Estimates for ideal, clean interfaces

formula & method & remark & result \\
\hline
Si3Ge(210) (P-4m2) [diamond structure (310)]/HgF2(100) (Fm-3m) & surrogate r²SCAN+rVV10 & - & work of interfacial separation 3.2 J/m2 \\
Fe3Al(110) (Fm-3m)/PtAs2(110) (Pa-3) & surrogate r²SCAN+rVV10 & this method failed a lab check: work of separation & work of interfacial separation 3.2 J/m2 \\
InSb(110) (F-43m)/PbTiO3(100) (Pm-3m) & surrogate r²SCAN+rVV10 & - & work of interfacial separation 0.5 J/m2 \\
Cmc21 MoP2(010) on Pmmn Ag3Sn(100) & surrogate r²SCAN+rVV10 & - & work of interfacial separation 1.5 J/m2 \\
PdSi(111) (Pnma)/TiSb2(101) (I4/mcm) & surrogate r²SCAN+rVV10 & - & work of interfacial separation 1.8 J/m2 \\
Ag(111) (Fm-3m)/Fe4N(100) (Pm-3m) & surrogate r²SCAN+rVV10 & - & work of interfacial separation 2.9 J/m2 \\
P63/mmc AlTi4N3(0001) on Pm-3m YbHg(110) & surrogate r²SCAN+rVV10 & - & work of interfacial separation 2.9 J/m2 \\
MgSc2S4(100) (Fd-3m)/Ba3GeO(010) (Pnma) & surrogate r²SCAN+rVV10 & - & work of interfacial separation 1.8 J/m2 \\
P31c Si3N4(10-10) on F-43m ScNiBi(110) & surrogate r²SCAN+rVV10 & - & work of interfacial separation 2.6 J/m2 \\
Nd(0001) (P6_3/mmc)/K(111) (Im-3m) & surrogate r²SCAN+rVV10 & - & work of interfacial separation 0.6 J/m2 \\
Sc(0001)–CaSnO3(001) interface & surrogate r²SCAN+rVV10 & this method failed a lab check: a work of adhesion's change between two substrates & work of separation (WoS) 5.1 J/m2 \\
Cu2SnTe3(010) (Imm2)/PbSe(111) (Fm-3m) & surrogate r²SCAN+rVV10 & this method failed a lab check: work of separation & work of interfacial separation 0.3 J/m2 \\